formula & symmetry & system & functional & remark & result \\
\hline
RuTa$_2$H$_2$ & Immm, No. 71 & (011) slab & ML-r²SCAN & - & work function 4.4 eV \\
P6$_3$/mmc Hf(0001)/P$\bar{4}$2m AgIn$_5$Se$_8$(001) & - & - & ML-r²SCAN+rVV10 with HSE06 band edges & this method failed a lab check & electron barrier 0.7 eV \\
Cs4RbCe4ScTe12 & Imm2 & - & ML-r²SCAN & - & bulk modulus 23 GPa \\
CeFe₂As₁₂C₂ & R3m & - & ML-r²SCAN & - & resistivity at 300 K 136 μΩ cm \\